Machine-learning estimates, not calculations

Formula, Space group, Case, Method, Remark, Result
wurtzite GaN, -, "Ta_int, q = 0", surrogate HSE06, -, hopping barrier for long-range diffusion 1.44 eV
4H-SiC, -, extra N atom between lattice sites directly beside a single Zn atom replacing C, estimated HSE06, -, charge-conserving binding energy for Zn_C(0) + N_i(+1) → Zn_C–N_i(+1) 1.96 eV
baddeleyite (ZrO2), -, 1NN complex of one W atom in place of a host Zr atom with substitutional Ti on the Zr site, ML-predicted HSE06, shallow levels aren't counted, transition level above valence band (-1/-2) 4.93 eV
α-quartz SiO2, -, Sc on Si's site next to interstitial Cu, ML-HSE06, -, reaction energy gain for Sc_Si(-1) + Cu_i(+1) → Sc_Si–Cu_i(0) 1.56 eV
θ-Al2O3, -, "Hf interstitial, q = +1", ML-estimated HSE06, -, migration enthalpy 1.56 eV
C-type Y2O3, -, complex of yttrium-site germanium and a vanadium interstitial defect, surrogate HSE06 hybrid DFT, shallow levels aren't counted, transition level above valence band (+3/+2) 2.72 eV
NiSi2, Fm-3m, "O_Ni + V_Ni complex, fluorite-type", ML-r2SCAN, -, migration barrier 2.87 eV
Y3Al5O12, Ia-3d, "migration of interstitial bromine, garnet, charge -1", ML-r2SCAN, -, migration energy 1.09 eV
rhombohedral LaAlO3, -, complex of Ga in place of one La atom and Li at a La site, ML-HSE06, shallow levels aren't counted, ε(+2/+1) above the valence band maximum 0.28 eV
anatase TiO2, I41/amd, Zr_Ti-H_i complex, surrogate HSE06, -, binding energy with pair and constituents neutral -0.09 eV
BN, F-43m, "B-site Ge with an adjacent B vacancy [-2], zinc-blende", ML-r2SCAN, -, migration barrier 3.56 eV
AlN, -, "Mn interstitial, q = 0, wurtzite", ML-estimated r2SCAN, -, kinetic barrier to long-range diffusion 1.18 eV
HfZrO4, Pc, "nearest-neighbor pair of a missing Hf atom and a Hf vacancy, an ordered alloy", ML-HSE06, -, reaction energy gain for v_Hf(-1) + v_Hf(0) → v_Hf–v_Hf(-1) 1.46 eV
β-Si3N4, -, nearest-neighbour pair of C occupying one N site and the Cd-on-Si substitution, surrogate HSE06, shallow levels aren't counted, -2/-3 thermodynamic level (from VBM) 3.9 eV
2H-WS2, P63/mmc, Sc_W substitution paired with substitutional Ti on the W sublattice, ML-HSE06, -, binding energy for Sc_W(-2) + Ti_W(-1) → Sc_W–Ti_W(-3) -0.84 eV
YOF, R-3m, "Au migration by the interstitial mechanism, rhombohedral, charge +1", ML-predicted r2SCAN, -, migration barrier 1.32 eV
zinc-blende AlAs, -, Li_Al-Cu_i complex, surrogate HSE06, shallow levels aren't counted, position of the 0/-1 level above the VBM 0.38 eV
HfO2, Pca21, P substituting for Hf beside F replacing an O atom, ML-estimated HSE06, shallow levels aren't counted, 0/-2 ionization level above the VBM 4.88 eV
wurtzite ZnO, P63mc, substitutional Sr on the Zn site and one Na atom in place of a host Zn atom on neighbouring sites, surrogate HSE06, -, equilibrium binding energy at the valence band's top 0.16 eV
bulk 2H-WSe2, -, Al on W's site next to Mo on W's site, estimated HSE06, shallow levels aren't counted, transition level below conduction band (-1/-2) 0.86 eV
diamond, -, one Cu atom in an interstitial position paired with Pd substituting for C at nearest-neighbour distance, surrogate HSE06, shallow levels aren't counted, ε(0/-1) referenced to the valence band edge 3.04 eV
silicon, -, Co interstitial paired with substitutional P on the Si site at nearest-neighbour distance, surrogate HSE06, shallow levels aren't counted, transition level above valence band (+2/+1) 0.6 eV
BAs, F-43m, "Cu migration by the interstitial mechanism, zinc-blende, charge +2", ML-estimated HSE06, -, activation energy for migration 1.35 eV
alpha-quartz GeO2, P3121, S on the O sublattice and one Hf atom in place of a host Ge atom side by side, ML-estimated HSE06, -, pair binding energy at total charge +3 1.15 eV
zinc-blende ZnS, -, O substituting for S paired with a H_i interstitial, ML-estimated HSE06, -, charge-neutral pair binding energy 0.8 eV
SrTiO3, I4/mcm, "migration of interstitial W, tetragonal, charge +2", ML-predicted r2SCAN, -, migration energy 2.35 eV
TaN, -, "Pt substituting N and migrating via a N vacancy, WC-type", surrogate r2SCAN, -, energy barrier for diffusion (excluding formation) 4.93 eV
β-Ga2O3, -, nearest-neighbor pair of sodium replacing a gallium atom and calcium on the gallium site, estimated HSE06, shallow levels aren't counted, depth of the 0/-1 level below the CBM 2.98 eV
ZnTe, F-43m, "vanadium migration by the interstitial mechanism, zinc-blende, charge +1", ML-predicted DFT-HSE06, -, migration barrier 0.95 eV
hexagonal La2O3, P-3m1, nearest-neighbour pair of Ti substituting for La and P substituting for La, surrogate HSE06, shallow levels aren't counted, transition level below conduction band (+3/+1) 1.62 eV
rock-salt MgO, -, complex of hafnium in place of one magnesium atom and hafnium replacing a magnesium atom, ML-HSE06, -, energy released by the reaction Hf_Mg(0) + Hf_Mg(0) → Hf_Mg–Hf_Mg(0) 0.87 eV
germanium, -, nearest-neighbour configuration of substitutional P on the Ge site and the Ti_Ge substitutional defect, surrogate HSE06, -, pair binding energy at total charge +1 0.24 eV